These calculated values have been blurred a little, so none is exact

O on the C sublattice and an interstitial F atom on neighbouring sites in 4H-SiC was studied in approximate HSE06, where its binding energy for all-neutral constituents equals 4.97 eV.
Within approximate HSE06, substitutional Cl on the O site as a nearest neighbour of substitutional C on the O site in α-Al2O3 (remark: C_O–Cl_O(+5) may not be converged; C_O–Cl_O(+4) may not be converged; the host may rearrange around C_O–Cl_O(+4); the host may rearrange around C_O–Cl_O(+5)) is found to have a transition level above valence band (+5/+4) of 0.8 eV.
Within approximate HSE06, N on B's site next to N on B's site in bulk hexagonal BN is found to have a binding energy, neutral complex from neutral partners of 0.18 eV.
Within approximate HSE06, Co interstitial, q = +1 in CaF2 in Fm-3m (fluorite-type, unpaired electrons: 2) is found to have a migration barrier (in all three dimensions) of 1.84 eV.
Within approximate HSE06, a complex of Li substituting for Ga and Zn at a Ga site in beta-Ga2O3 is found to have a pair binding energy at total charge -3 of -0.8 eV.
A single S atom replacing C next to Sn occupying one C site in diamond was studied in approximate HSE06 (remark: S_C–Sn_C(-2) has rearranged away from the named sites; the host may rearrange around S_C–Sn_C(-2); S_C–Sn_C(-2) may not be converged), where its binding energy (positive if they attract) (Fermi level at the conduction band's bottom) equals 1.85 eV.
The N_O-V_Sc pair in cubic Sc2O3 was studied in approximate HSE06, where its pair binding energy for a Fermi level at mid-gap equals 0.35 eV.
Within approximate r2SCAN, Ga interstitial with charge +3 in AlN (wurtzite) is found to have a migration barrier (within the (0 0 1) plane) of 1.34 eV.
Within approximate r2SCAN, N_int carrying total charge 0 in bulk 2H-WSe2 (unpaired electrons: 1) is found to have a hopping barrier for long-range diffusion (within the (0 0 1) plane) of 1.82 eV.
B in place of one Mg atom paired with Sc on the Mg site in rock-salt MgO was studied in approximate HSE06, where its transition level for +2/+1 relative to the VBM equals 5.4 eV.
N substituting for O and the O monovacancy on neighbouring sites in cubic In2O3 was studied in approximate HSE06 (remark: the host may rearrange around N_O–v_O(+4)), where its binding energy of the complex formed via N_O(+2) + v_O(+2) → N_O–v_O(+4) equals -0.57 eV.
Within approximate HSE06, Ta on Hf's site next to interstitial N in monoclinic HfO2 (remark: Ta_Hf–N_i can rearrange into a lower defect; N_i(-3) can rearrange into a lower defect; the host may rearrange around N_i(-3); N_i can rearrange into a lower defect) is found to have a pair binding energy at total charge -4 of -0.2 eV.
Ge_i in the +4 charge state in GaN (wurtzite) was studied in approximate HSE06 (remark: In r2SCAN a form with the displaced host atom further from the guest, or the host further rearranged, lies up to 0.5 eV below the lowest compact form), where its diffusion barrier (within the (0 0 1) plane) equals 2 eV.
The C_O substitutional defect and C on the O sublattice side by side in alpha-quartz SiO2 in P3221 was studied in approximate HSE06, where its binding energy (positive if they attract) (between neutral defects) equals 4.93 eV.
Within approximate HSE06, Zn at a Cu site beside a Na_Cu substitution in Cu2O in Pn-3m is found to have a complex binding energy with E_F at mid-gap of 0.03 eV.
The Ag_Zn substitutional defect and substitutional S on the O site on neighbouring sites in wurtzite ZnO was studied in approximate HSE06, where its +3/0 charge-state transition energy above the VBM equals 0.24 eV.
The V_O-V_O pair in monoclinic ZrO2 was studied in approximate HSE06, where its binding energy (positive if they attract) (v_O(-1) + v_O(0) → v_O–v_O(-1)) equals 0.55 eV.
Within approximate r2SCAN, diffusing Cl interstitials [+1] in garnet Y3Al5O12 is found to have an activation energy for migration (in all three dimensions) of 1.36 eV.
A vacancy of Hf next to interstitial H in HfZrO4 in Pc (an ordered alloy) was studied in approximate HSE06 (remark: the host may rearrange around v_Hf–H_i(+2); a lower state of v_Hf–H_i(+2) may be missing; the host may rearrange around v_Hf–H_i(+1)), where its ε(+2/+1) above the valence band maximum equals 0.96 eV.
The Zn_Ga substitutional defect and a single Sn atom replacing In on neighbouring sites in crystalline InGaZnO4, with Ga and Zn ordered in rows was studied in approximate HSE06, where its binding energy (positive if they attract) (between neutral defects) equals 2.61 eV.
A nearest-neighbor pair of a V_Y vacancy and a F_O substitution in cubic Y2O3 in Ia-3 was studied in approximate HSE06 (remark: at or just beyond a band edge in HSE06), where its energy of the -2/-4 transition above the valence band top equals 5.93 eV.
Within approximate HSE06, the C-on-Si substitution immediately neighbouring P at a site normally held by Si in beta-Si3N4 (remark: C_Si–P_Si(-5) can rearrange into a lower defect; C_Si–P_Si(-5) has rearranged away from the named sites; the host may rearrange around C_Si–P_Si(-5); C_Si–P_Si(-5) may not be converged; some electrons of C_Si–P_Si(-5) may be the host's own) is found to have a location of ε(-3/-5) above the valence band edge of 5.49 eV.
Within approximate r2SCAN, migration of interstitial nitrogen in GaAs in F-43m (zinc-blende, charge 0, unpaired electrons: 1) is found to have a hopping barrier for long-range diffusion (in all three dimensions) of 1.19 eV.
A complex of Si substituting for Hf and one B atom in place of a host Si atom at nearest-neighbour separation in HfSiO4 in I41/amd was studied in approximate HSE06, where its fixed-charge binding energy (q = -3) equals -0.42 eV.